Surrogate-model predictions

Q: What does ML-estimated r2SCAN+rVV10 give for a PaN(100) (Fm3̄m)/Gd₂Ti₂O₇(110) (Fd3̄m) stack (remark: this method failed a lab check: work of separation)?
A: The work of separation W_sep is 2.07 J m-2.

Q: What does ML-estimated r2SCAN+rVV10 give for Pd(001) on a Nb-terminated NbB₂(0001) substrate (remark: this method has passed no lab check, and failed one on pairs that react)?
A: The work of separation W_sep is 5.79 J m-2.

Task: estimate the ML-estimated r2SCAN+rVV10 result for a LiAlSi(110) (F4̄3m)/ZnTe(110) (F4̄3m) stack.
Answer: work of separation W_sep 1.32 J m-2

Task: estimate the ML-estimated r2SCAN+rVV10 result for an AgYTe₂(100) (P4̄2₁m)/NaH(100) (Fm3̄m) stack.
Answer: work of separation W_sep 0.2 J m-2

Q: What does ML-estimated r2SCAN+rVV10 give for a GeAsSe(001) (Pnna)/BN(100) (F4̄3m) stack?
A: The work of separation W_sep is 0.55 J m-2.

Task: estimate the ML-estimated r2SCAN+rVV10 result for an Ag₂F(101̄0) (P3̄m1)/TaB₂(101̄1) (P6/mmm) stack.
Answer: work of separation W_sep 2 J m-2

Q: What does ML-estimated r2SCAN+rVV10 give for Fm-3m ThN(111) on R-3m KDyS2(10-14) (remark: this method failed a lab check: work of separation)?
A: The work of separation W_sep is 1.55 J m-2.

Q: What does ML-estimated r2SCAN+rVV10 give for P-3m1 HfS2(0001) on Fm-3m Rb2Te(111)?
A: The work of separation W_sep is 0.29 J m-2.

Q: What does ML-estimated r2SCAN+rVV10 give for Pnma Ca3SiO(110) on R-3m YOF(01-12)?
A: The work of separation W_sep is 0.79 J m-2.

Q: What does ML-estimated r2SCAN+rVV10 give for Pm-3m LuPd(110) on P63/mmc Nb2AlC(10-10)?
A: The work of separation W_sep is 2.02 J m-2.

Task: estimate the ML-estimated r2SCAN+rVV10 result for P4/mmm NbRu(101) on P63/mmc VP(10-10).
Answer: work of separation W_sep 3.8 J m-2

Task: estimate the ML-estimated r2SCAN+rVV10 result for a TaB₂(101̄1) (P6/mmm)/ScAl₃C₃(0001) (P6₃/mmc) stack (remark: this method failed a lab check: work of separation).
Answer: work of separation W_sep 1.6 J m-2

Q: What does ML-estimated r2SCAN+rVV10 give for a Zr₂Ni(110) (I4/mcm)/MoTe₂(0001) (P6₃/mmc) stack (remark: this method failed a lab check: work of separation)?
A: The work of separation W_sep is 1.46 J m-2.

Q: What does ML-estimated r2SCAN+rVV10 give for I4/mcm Co2B(101) on P6/mmm CoSn(20-21)?
A: The work of separation W_sep is 3.24 J m-2.